Output of a DFT surrogate for possibly hypothetical materials

Mg3ZnS4 (space group P-43m), interstitial S by ML-HSE (remark: further charges may be stable) → transition level below conduction band (+1/0) 3.54 eV
orthorhombic Y2SnSe4 (space group Cmc21), V(Se) defect by ML-HSE (remark: further charges may be stable) → transition level below conduction band (+1/0) 0.41 eV
GaAsO4 (space group P3121), Si on Ga's site by ML-r2SCAN with HSE06 band edges (remark: further charges may be stable) → transition level below conduction band (+1/0) 0.51 eV
Rb5AgBi2 (space group P63/mmc), O on Bi's site by ML-r2SCAN+rVV10 with HSE06 band edges (remark: further charges may be stable) → transition level below conduction band (+1/0) 0.10 eV
Sr2NiTeO6 (space group I4/m), Sr on Ni's site by ML-HSE (remark: further charges may be stable) → transition level below conduction band (+1/0) 3.36 eV
AlGeO3 (space group P-31m), Cl on O's site by ML-r2SCAN with HSE06 band edges (remark: further charges may be stable) → transition level below conduction band (+1/0) 1.46 eV
SrS2O6 (space group P-31m), O vacancy by ML-HSE (remark: further charges may be stable) → transition level below conduction band (+1/0) 5.07 eV
Ba2Cd12Sb2Te8S9 (space group P-1), Te on Cd's site by ML-HSE (remark: further charges may be stable) → transition level below conduction band (+1/0) 1.36 eV
monoclinic BeGeAsP (space group Cc), V(P) defect by ML-r2SCAN with HSE06 band edges (remark: further charges may be stable) → transition level below conduction band (+1/0) 0.99 eV
NpGeS2 (space group I-42d), interstitial Ge by ML-r2SCAN with HSE06 band edges (remark: further charges may be stable) → transition level below conduction band (+1/0) 0.48 eV
AlGaO₃ (space group P6₃/mmc, #194), bismuth atom occupying an aluminum lattice site by ML-DD-RSH-CAM (remark: further charges may be stable) → transition level below conduction band (+1/0) 3.40 eV
orthorhombic LiYbSCl2 (space group Cmcm), Ca(Yb) defect by ML-DD-RSH-CAM (remark: further charges may be stable) → transition level below conduction band (+1/0) 2.42 eV
tetragonal CsAgO (space group I4/mmm), F(O) defect by ML-r2SCAN+rVV10 with HSE06 band edges (remark: further charges may be stable) → transition level below conduction band (+1/0) 0.90 eV
tetragonal BaSn2F6 (space group P41), S(F) defect by ML-HSE (remark: further charges may be stable) → transition level below conduction band (+1/0) 3.09 eV
monoclinic Cs2Y2PaS6 (space group C2/m), S(Pa) defect by ML-DD-RSH-CAM (remark: further charges may be stable) → transition level below conduction band (+1/0) 2.18 eV
BeZnSeS (space group P3m1), Cu on Be's site by ML-r2SCAN with HSE06 band edges (remark: further charges may be stable) → transition level below conduction band (+1/0) 3.44 eV
K2SnP2S6 (space group P-3), Sb on Sn's site by ML-r2SCAN+rVV10 with HSE06 band edges (remark: further charges may be stable) → transition level below conduction band (+1/0) 1.01 eV
orthorhombic K3ScP2 (space group Ibam), P(i) defect by ML-r2SCAN with HSE06 band edges (remark: further charges may be stable) → transition level below conduction band (+1/0) 1.55 eV
tetragonal Ag2BeGeSe4 (space group I-4), F(Se) defect by ML-r2SCAN with HSE06 band edges (remark: further charges may be stable) → transition level below conduction band (+1/0) 1.09 eV
Ba2InNbO6 (space group Fm-3m), La on Ba's site by ML-DD-RSH-CAM (remark: further charges may be stable) → transition level below conduction band (+1/0) 1.15 eV
orthorhombic CdZnS2 (space group Pna21), S(i) defect by ML-HSE (remark: further charges may be stable) → transition level below conduction band (+1/0) 2.06 eV
hexagonal ZnSe (space group P-6m2), Ge(Se) defect by ML-HSE (remark: further charges may be stable) → transition level below conduction band (+1/0) 1.60 eV
monoclinic Na2ZrS3 (space group C2/m), S(i) defect by ML-HSE (remark: further charges may be stable) → transition level below conduction band (+1/0) 2.14 eV
orthorhombic Be5(YO3)3F (space group Imm2), V(F) defect by ML-HSE (remark: further charges may be stable) → transition level below conduction band (+1/0) 1.87 eV